Estimates for ideal, clean interfaces

Compound  Theory  Remark  Work of separation W_sep [J/m²]
BaHI (001) [P4/nmm] covered by Bi2Ir2O7 (100) [Fd-3m]  surrogate r2SCAN+rVV10  this method failed a lab check: work of separation  0.26
W (110) [Pm-3n] covered by TaSb2 (20-1) [C2/m]  surrogate r2SCAN+rVV10  -  3.09
Nb3Al2C (110) [P4132] covered by Ti5Se4 (100) [I4/m]  surrogate r2SCAN+rVV10  -  1.68
Pm-3m FeNi3(100) on P42/mnm TaO2(100)  surrogate r2SCAN+rVV10  -  2.31
Ba3As14 (010) [P21/c] covered by TiSi2 (010) [Cmcm]  surrogate r2SCAN+rVV10  this method failed a lab check: work of separation  1.54
NiSi2 (111) (fluorite structure) covered by Zn (0001)  surrogate r2SCAN+rVV10  this method has passed no lab check, and failed one on pairs that react  1.65
Mo2N (001) (anti-anatase structure) covered by Sr (001)  surrogate r2SCAN+rVV10  this method has passed no lab check, and failed one on pairs that react  1.62
Ba3P4 (100) [Fdd2] covered by NdGa2 (10-12) [P6/mmm]  surrogate r2SCAN+rVV10  this method failed a lab check: work of separation  1.56